Estimates for ideal, clean interfaces

Q: What does ML-estimated r2SCAN+rVV10 give for the hexagonal Tc(10-10)/orthorhombic CaTiO$_{3}$(010) interface (remark: this method failed a lab check: work of separation)?
A: The work of separation is 2.01 J/m².